Surrogate-model predictions

We ran estimated r2SCAN+rVV10 on CrB-type NiB(110) on top of tetragonal NbAs(103) and found that its work of separation W_sep is 2.59 J m-2.